Machine-learning estimates, not calculations

crystal; theory; remark; work of interfacial separation [J m⁻²]
hexagonal SrPd5(0001)/corundum-type Mg4Nb2O9(0001) junction; ML-estimated r2SCAN+rVV10; this method failed a lab check: work of separation; 1.26
I4/m Ta4N5(001) on Fm-3m NbC(100); ML-estimated r2SCAN+rVV10; -; 2.47
orthorhombic Ba2ZnAs2(010)/monoclinic HgCdO2(11-1) junction; ML-estimated r2SCAN+rVV10; -; 0.98
D03 LaMg3(110)/β-W(110) junction; ML-estimated r2SCAN+rVV10; -; 3.3
cubic ZrIr3(111)/hcp Lu(0001) junction; ML-estimated r2SCAN+rVV10; -; 4.55
L12 NbIr3(111)/monoclinic Ta2O5(100) junction; ML-estimated r2SCAN+rVV10; this method failed a lab check: work of separation; 2.07
P21/m TaS3(10-2) on I4/mcm Hf2Si(101); ML-estimated r2SCAN+rVV10; -; 2.26
hexagonal Pd2Ge(10-10)/monoclinic LuTaO4(11-1) junction; ML-estimated r2SCAN+rVV10; this method failed a lab check: work of separation; 0.82